Compound	Symmetry	Method	Result
Ag2HfUO6	#146	ML-DFT-r2SCAN	ab-plane effective electron mass 24.9 m_0
PrTiGe	#129	ML-DFT-r2SCAN	Young's modulus E 117 GPa
SrHo2O4	Pnma	ML-DFT-r2SCAN	ν 0.264
Ca2RhIr3Sn4	#115	ML-DFT-r2SCAN	average elastic wave velocity v_m 1.80 km s⁻¹